Estimates, from a fitted model

Columns: ML-estimated bulk modulus [GPa]; ML-estimated formation enthalpy [eV/atom]; ML-estimated Debye temperature [K]; ML-estimated atomic volume Ω [Å³ per atom]; ML-estimated linear thermal expansion coefficient [10⁻⁶/K]
Ag$_{2}$Ce(PO$_{4}$)$_{2}$: 77, -2.33, 309, 13.70, 8.8
Na3InF6: 41.8, -2.94, 356, 13.57, 27.0
Sr$_{2}$CdSi$_{2}$O$_{7}$: 100, -3.03, 444, 13.91, 9.5
Mn$_{2}$Al$_{3}$H$_{3}$C$_{3}$O$_{14}$: 84, -2.16, 549, 9.95, 11.5
BaNi$_{2}$O$_{3}$: 88, -1.79, 336, 14.16, 12.5
HfC$_{0.7}$Se$_{0.3}$O$_{4}$: 116, -2.53, 345, 12.77, 6.7
Mg$_{6}$BPt$_{2}$Rh$_{2}$: 114, -0.61, 315, 15.79, 13.8
SrReH$_{9}$ (space group P6$_{3}$/mmc): 26.4, -0.22, 321, 9.66, 24.6